Estimates, from a fitted model

For each compound: ML-estimated band gap [eV]; ML-estimated elastic modulus [gigapascals]
Cs₂IrI₃Br₃, 1.56 16.0
HfCoSb₀.₉₉Bi₀.₀₁ (F4̄3m), 0.88 209
Sb₂S₀.₁Se₂.₉, 1.16 34.4
Zn₅Te₃O₂, 1.51 71
Ba₃AlO₄F, 5.33 106
NdZnTeO, 2.20 79
NaGa2TbO5, 4.38 147
Cr₁.₉W₀.₁Ta₂O₁₁, 2.13 67
Bi₂₆W₁₀O₆₉, 2.74 110
Cs5Ti6Se27Cu, 1.03 28.4